Approximate values from a learned model for real and hypothetical materials

ML-DFT (r2SCAN) predicts that In₃GaF₆ [Fm-3m] (remark: without LO-TO splitting) has a highest optical phonon frequency at Γ of 509 cm-1.
ML-r2SCAN0 predicts that ZrWO5 [P-1] (remark: without LO-TO splitting) has a highest optical phonon frequency at Γ of 980 cm-1.
ML-r2SCAN+U gives MgMnScO₄ [Cm] (remark: without LO-TO splitting) a highest optical phonon frequency at Γ of 668 cm-1.
ML-DFT (r2SCAN) predicts that BaMg₄ [I4/mmm] (remark: without LO-TO splitting) has a highest optical phonon frequency at Γ of 250 cm-1.
ML-DFT (r2SCAN) predicts that Sn2Zr3O8 [C2/m] (remark: without LO-TO splitting) has a highest optical phonon frequency at Γ of 662 cm-1.
ML-DFT (r2SCAN) gives Ca₂Nb₂O₇ [Cc] (remark: without LO-TO splitting) a highest optical phonon frequency at Γ of 887 cm-1.
ML-r2SCAN+rVV10 predicts that InTeS₃ [P6₃/mmc] (remark: without LO-TO splitting) has a highest optical phonon frequency at Γ of 331 cm-1.
ML-r2SCAN+U gives CaNi₃V₂O₈(OH)₂ [R-3m] (remark: without LO-TO splitting) a highest optical phonon frequency at Γ of 3283 cm-1.
ML-DFT (r2SCAN) predicts that Hf3Ti2Si3 [P63/mcm] (remark: without LO-TO splitting) has a highest optical phonon frequency at Γ of 417 cm-1.
ML-DFT (r2SCAN) gives NdPd₂Ge₂ [I4/mmm] (remark: without LO-TO splitting) a highest optical phonon frequency at Γ of 234 cm-1.
ML-DFT (r2SCAN) predicts that Ba₃DyRhO₆ [R-3c] (remark: without LO-TO splitting) has a highest optical phonon frequency at Γ of 543 cm-1.
ML-r2SCAN+U predicts that Zn3MnRh8O16 [P-4m2] (remark: without LO-TO splitting) has a highest optical phonon frequency at Γ of 636 cm-1.
ML-r2SCANh predicts that CaPbTi₂O₆ [Pmn2₁] (remark: without LO-TO splitting) has a highest optical phonon frequency at Γ of 806 cm-1.
ML-DFT (r2SCAN) gives La₄Al₂O₉ [P2₁/c] (remark: without LO-TO splitting) a highest optical phonon frequency at Γ of 855 cm-1.
ML-DFT (r2SCAN) predicts that Y₃TeNSe₂ [C2/m] (remark: without LO-TO splitting) has a highest optical phonon frequency at Γ of 549 cm-1.
ML-DFT (r2SCAN) predicts that Pr3Ga4Ge6 [P-3m1] (remark: without LO-TO splitting) has a highest optical phonon frequency at Γ of 231 cm-1.
ML-r2SCAN+rVV10 gives La₂YO₄Br [P4/mmm] (remark: without LO-TO splitting) a highest optical phonon frequency at Γ of 549 cm-1.
ML-DFT (r2SCAN) predicts that Gd2TeO6 [P21/c] (remark: without LO-TO splitting) has a highest optical phonon frequency at Γ of 730 cm-1.
ML-DFT (r2SCAN) predicts that BaSi2O2N2 [Cmc21] (remark: without LO-TO splitting) has a highest optical phonon frequency at Γ of 1064 cm-1.
ML-DFT (r2SCAN) predicts that LaMg₂O₄ [Cc] (remark: without LO-TO splitting) has a highest optical phonon frequency at Γ of 711 cm-1.
ML-r2SCAN+rVV10 gives K₂GaMo₃S₁₄ [P31m] (remark: without LO-TO splitting) a highest optical phonon frequency at Γ of 538 cm-1.
ML-DFT (r2SCAN) gives Co2FeSbO6 [R3] (remark: without LO-TO splitting) a highest optical phonon frequency at Γ of 675 cm-1.
ML-DFT (r2SCAN) predicts that Ni₄FeSe₄ [I-42m] (remark: without LO-TO splitting) has a highest optical phonon frequency at Γ of 268 cm-1.
ML-r2SCAN+rVV10 gives In₄Mo₃Pt₉Se₂₄S₆ [P1] (remark: without LO-TO splitting) a highest optical phonon frequency at Γ of 368 cm-1.